Estimates, from a fitted model

For each compound: ML-estimated compression modulus [GPa]; ML-estimated θ_D [K]; ML-estimated melting point T_m [K]; ML-estimated mean atomic volume [Å³]
Fe$_{2}$CrS$_{5}$, 62, 359, 1300, 17.09
ZrB$_{1.9}$N$_{0.1}$, 231, 885, 3300, 10.27
Li(RhBi$_{3}$)$_{4}$, 69, 150, 810, 25.3
BH$_{2}$, 7.0, 308, 230, 9.76
ZrRhFe, 165, 325, 1700, 15.61
Mg2MnF6, 97, 534, 1300, 11.69
LiO$_{2}$Tb, 108, 426, 2100, 13.09
Mg$_{0.975}$Al$_{0.102}$Si$_{0.8759}$Mn$_{0.0461}$O$_{2.974}$, 155, 770, 1800, 10.37
Nd$_{9}$Zn$_{6}$Fe$_{5}$O$_{26}$, 160, 440, 1800, 12.11
F2Te, 26.2, 200, 590, 18.07
TmPbIO$_{2}$ (space group I4/mmm), 50.0, 187, 1500, 21.2
O(FeSb3)4 (space group Im-3), 94, 288, 1100, 21.6
Ce$_{0.7}$Gd$_{0.3}$Te$_{1.85}$, 57, 193, 1600, 30.7
Ca$_{2}$CuSi$_{2}$O$_{7}$, 100, 483, 1700, 12.87
GdSrI$_{5}$, 16.7, 121, 900, 42.3
BeGa2O4, 210, 670, 1900, 9.24